{"formula": "solid solution of calcium in copper at a temperature of 750 K", "xc": "ML-r²SCAN", "free energy of grain boundary segregation [eV]": -1.34}
{"formula": "CuPuCl6 (copper plutonium chloride)", "sg": "C2/m, no. 12", "xc": "ML-r²SCAN+rVV10", "me* [mₑ]": 6.3}
{"formula": "Pb(111)/single-layer PdSe2 junction", "xc": "ML-r²SCAN+rVV10", "unrelaxed separation energy per unit area [J/m2]": 0.48}
{"formula": "intermetallic Sc2Pt2In", "sg": "P4/mbm, no. 127", "xc": "ML-r²SCAN", "formation enthalpy [eV/atom]": -1.14}
{"formula": "a-Ta17As29Sb14Te40", "xc": "ML-r²SCAN", "remark": "a learned potential made the glass", "ε(0)": 26.6}
{"formula": "BaPd2O3 (barium palladium oxide)", "sg": "I41/amd, no. 141", "xc": "ML-r²SCAN", "formation enthalpy [eV/atom]": -1.44}
{"formula": "Ca4SbZn5", "sg": "P4/mmm", "xc": "ML-r²SCAN", "plasma frequency [eV]": 4.89}
{"formula": "amorphous 40.8Y2O3–59.2SiO2 (mol%)", "xc": "ML-r²SCAN", "remark": "a learned potential made the glass", "form. energy [eV/atom]": -3.45}
{"formula": "antifluorite Mg2Si(110)/kesterite Cu2ZnSnS4(100) interface", "xc": "ML-r²SCAN+rVV10 with HSE06 band edges", "VBO (film relative to the substrate) [eV]": 0.66}
{"formula": "(1 1 1)-oriented Ca2MgCuP3Rh3 surface", "sg": "Amm2, no. 38", "xc": "ML-r²SCAN", "E_vac − EF [eV]": 3.77}
{"formula": "MAX-phase Ti2AlN(0001)/tetragonal YPO4(100) interface, lattice match 2", "xc": "ML-r²SCAN+rVV10 with HSE06 band edges", "remark": "this method failed a lab check", "electron Schottky barrier [eV]": 2.55}
{"formula": "a-Sb47Ge8Se45", "xc": "ML-r²SCAN with HSE06's shift", "remark": "a learned potential made the glass; this method failed a lab check", "predicted Tauc-plot optical bandgap [eV]": 0.73}